Approximate values from a learned model for possibly hypothetical materials.

When W(Sb) in rhombohedral AlSbSeZn (space group R3m, No. 160) is calculated with ML-HSE06 (remark: further charges may be stable), the transition level above valence band (+1/0) is 0.18 eV. We ran ML-DD-RSH-CAM on Ni(Mg) in maricite-type AgMgO4V (remark: further charges may be stable) and found that its transition level above valence band (+1/0) is 0.62 eV. We ran ML-r2SCAN with HSE06 band edges on O(i) in monoclinic BaO8P2Pd (space group C2/m, No. 12) (remark: further charges may be stable) and found that its transition level above valence band (+1/0) is 1.23 eV. We ran ML-r2SCAN with HSE06 band edges on V(O) in tetragonal CaNa2O2 (space group I4/mmm, No. 139) (remark: further charges may be stable) and found that its transition level above valence band (+1/0) is 3.27 eV. When V(F) in monoclinic CFO2Rb (space group P21/m, No. 11) is calculated with ML-r2SCAN with HSE06 band edges (remark: further charges may be stable), the transition level above valence band (+1/0) is 3.89 eV. We ran ML-r2SCAN with HSE06 band edges on Te on O's site in Sc2O3 (space group Ia-3) (remark: further charges may be stable) and found that its transition level above valence band (+1/0) is 2.34 eV. We ran ML-DD-RSH-CAM on Co on Er's site in CsErMgTe3 (space group Cmcm) (remark: further charges may be stable; 4f levels left out) and found that its transition level above valence band (+1/0) is 0.01 eV. When N(O) in orthorhombic In2O5Sn (space group Cmcm, No. 63) is calculated with ML-r2SCAN with HSE06 band edges (remark: further charges may be stable), the transition level above valence band (+1/0) is 0.88 eV. We ran ML-HSE06 on interstitial Mo in YMoN3 (space group C2/c) (remark: further charges may be stable) and found that its transition level above valence band (+1/0) is 2.26 eV. We ran ML-r2SCAN with HSE06 band edges on interstitial Ta in LuTaO4 (space group C2/c) (remark: further charges may be stable) and found that its transition level above valence band (+1/0) is 4.41 eV. When C on N's site in GaAlN2 (space group I-42d) is calculated with ML-HSE06 (remark: further charges may be stable), the transition level above valence band (+1/0) is 0.53 eV. We ran ML-r2SCAN with HSE06 band edges on Ge(i) in tetragonal GeP4Sr4 (space group P42/nmc, No. 137) (remark: further charges may be stable) and found that its transition level above valence band (+1/0) is 0.86 eV. We ran ML-r2SCAN with HSE06 band edges on N(i) in orthorhombic Ca7GeN6 (space group Pbcn, No. 60) (remark: further charges may be stable) and found that its transition level above valence band (+1/0) is 1.28 eV. When N(Ga) in orthorhombic Ga2N4SiZn (space group Pmn21, No. 31) is calculated with ML-r2SCAN with HSE06 band edges (remark: further charges may be stable), the transition level above valence band (+1/0) is 1.92 eV. We ran ML-DD-RSH-CAM on V(F) in cubic Ca2FP (space group Fd-3m, No. 227) (remark: further charges may be stable) and found that its transition level above valence band (+1/0) is 1.51 eV. When V(O) in orthorhombic MgO5Zr2 (space group Pbcn, No. 60) is calculated with ML-DD-RSH-CAM (remark: further charges may be stable), the transition level above valence band (+1/0) is 5.34 eV. When P(C) in antifluorite CMg2 is calculated with ML-r2SCAN with HSE06 band edges (remark: further charges may be stable), the transition level above valence band (+1/0) is 1.38 eV. When S(Se) in monoclinic ordered Sn0.75Ge0.25Se (space group Pm, No. 6) is calculated with ML-HSE06 (remark: further charges may be stable), the transition level above valence band (+1/0) is 0.01 eV. When O vacancy in LiAgRe2O8 (space group P3) is calculated with ML-DD-RSH-CAM (remark: further charges may be stable), the transition level above valence band (+1/0) is 3.36 eV. When a vanadium substitutional on Hf in tetragonal BaHfN2 (space group P4/nmm, No. 129) is calculated with ML-DD-RSH-CAM (remark: further charges may be stable), the transition level above valence band (+1/0) is 1.15 eV. When Cs on P's site in CsGe2SiP3 (space group Pnma) is calculated with ML-HSE06 (remark: further charges may be stable), the transition level above valence band (+1/0) is 0.64 eV. When W on Ta's site in GaTaO4 (space group P2/c) is calculated with ML-r2SCAN with HSE06 band edges (remark: further charges may be stable), the transition level above valence band (+1/0) is 3.86 eV. We ran ML-HSE06 on F(O) in monoclinic BaIn2O4 (space group P21/m, No. 11) (remark: further charges may be stable) and found that its transition level above valence band (+1/0) is 3.73 eV. When Rh on Zn's site in BeZn4HgS6 (space group C2/c) is calculated with ML-r2SCAN+rVV10 with HSE06 band edges (remark: further charges may be stable), the transition level above valence band (+1/0) is 0.90 eV.